Surrogate-model predictions

Within surrogate r2SCAN+rVV10, cubic C(111) on top of cubic SnTe(100) is found to have a work of interfacial separation of 2.7 J/m2.
P6222 TaGe2(0001) on Immm CsS(010) was studied in surrogate r2SCAN+rVV10 (remark: this method failed a lab check: work of separation), where its work of interfacial separation equals 1 J/m2.
cubic LaNi2(111) on top of CaF2-type NiSi2(111) was studied in surrogate r2SCAN+rVV10, where its work of interfacial separation equals 2.6 J/m2.
Within surrogate r2SCAN+rVV10, orthorhombic PtGe(011) on top of hexagonal WC(10-10) is found to have a work of interfacial separation of 2.3 J/m2.
hexagonal C(0001) on top of trigonal Te(10-10) was studied in surrogate r2SCAN+rVV10 (remark: this method failed a lab check: work of separation), where its work of interfacial separation equals 0.2 J/m2.
Zn(0001)/tungsten carbide-type MoC(10−10) was studied in surrogate r2SCAN+rVV10 (remark: this method has passed no lab check, and failed one on pairs that react), where its work of separation (WoS) equals 2 J/m2.
Within surrogate r2SCAN+rVV10, orthorhombic CoGe2(111) on top of body-centered cubic Ta(110) is found to have a work of interfacial separation of 3.9 J/m2.
cubic TiNiSn(110) on top of orthorhombic Ag2SO4(011) was studied in surrogate r2SCAN+rVV10, where its work of interfacial separation equals 2.1 J/m2.